formula; space group; method; remark; result
tetragonal Ca₂RuO₄ (dicalcium ruthenate); I4/mmm; ML-DFT (r2SCAN); -; bulk over shear modulus 2.06
trigonal BaZnBe₂(BO₃)₂F₂; P3̄; ML-hybrid DFT (HSE06); -; birefringence 0.069
cubic LiFe₄GaO₈; F4̄3m; ML-r2SCAN+U; -; isochoric specific heat at 298 K 0.614 J/(g K)
a-Zr₁₈.₇Hf₁₀.₉Al₄.₄O₆₅.₉; -; ML-r2SCAN+rVV10; a learned potential made the glass; mean coordination of the cations 6.27